Surrogate-model predictions

SiC in P63mc, +1 state of mobile interstitial As, 4H | surrogate r2SCAN | activation energy for migration: 2.35 eV